Machine-learning estimates for real and hypothetical materials (not calculations)

BaCu$_6$Ge$_2$S$_8$ (Pbcm), Hf atom occupying a Cu lattice site; ML-DFT-HSE06 (remark: further charges may be stable); (0/1-) charge transition level above the VBM: 1.77 eV
HfS3 (P21/m), Fe on S's site; ML-DFT-HSE06 (remark: further charges may be stable); (0/1-) charge transition level above the VBM: 1.68 eV
Mg$_2$Al$_2$Se$_4$S (P3m1), Sn atom occupying an Al lattice site; ML-r2SCAN+rVV10 with HSE06 band edges (remark: further charges may be stable); (0/1-) charge transition level above the VBM: 1.23 eV
Ruddlesden–Popper BaLa$_2$In$_2$O$_7$, N atom occupying an O lattice site; ML-DFT-HSE06 (remark: further charges may be stable); (0/1-) charge transition level above the VBM: 1.62 eV
BaTe$_2$ (I4/mcm), Br atom occupying a Te lattice site; ML-DFT-HSE06 (remark: further charges may be stable); (0/1-) charge transition level above the VBM: 0.30 eV
MgZn$_2$O$_3$ (P2$_1$/c), N atom occupying an O lattice site; ML-r2SCAN with HSE06 band edges (remark: further charges may be stable); (0/1-) charge transition level above the VBM: 1.86 eV
SnSiAs$_2$ (P3m1), C atom occupying an As lattice site; ML-DFT-HSE06 (remark: further charges may be stable); (0/1-) charge transition level above the VBM: 0.06 eV
AgMg$_2$AlSe$_4$ (I$\bar{4}$2m), Zn atom occupying an Al lattice site; ML-r2SCAN+rVV10 with HSE06 band edges (remark: further charges may be stable); (0/1-) charge transition level above the VBM: 0.71 eV
MgCd$_2$S$_3$ (Cc), Mg vacancy; ML-r2SCAN+rVV10 with HSE06 band edges (remark: further charges may be stable); (0/1-) charge transition level above the VBM: 1.29 eV
MgCdZn2S4 (P-4m2), Li on Mg's site; ML-DFT-HSE06 (remark: further charges may be stable); (0/1-) charge transition level above the VBM: 0.41 eV
Y$_3$ScSe$_4$S$_2$ (Pm), S-on-Sc antisite defect; ML-r2SCAN+rVV10 with HSE06 band edges (remark: further charges may be stable); (0/1-) charge transition level above the VBM: 0.63 eV
RbPt2S3 (R-3m), Cl on S's site; ML-DFT-HSE06 (remark: further charges may be stable); (0/1-) charge transition level above the VBM: 1.89 eV
Cu$_2$BeSnSe$_4$ (I$\bar{4}$), Al atom occupying a Sn lattice site; ML-DFT-HSE06 (remark: further charges may be stable); (0/1-) charge transition level above the VBM: 0.05 eV
SrTe (Fm$\bar{3}$m), C atom occupying a Te lattice site; ML-r2SCAN+rVV10 with HSE06 band edges (remark: further charges may be stable); (0/1-) charge transition level above the VBM: 1.47 eV
Sc$_2$TeSe$_2$ (Immm), Mg atom occupying a Sc lattice site; ML-DD-RSH-CAM (remark: further charges may be stable); (0/1-) charge transition level above the VBM: 0.00 eV
S$_{18}$H$_6$F$_6$N$_2$O$_4$ (P2$_1$/c), N vacancy; ML-DFT-HSE06 (remark: further charges may be stable); (0/1-) charge transition level above the VBM: 2.32 eV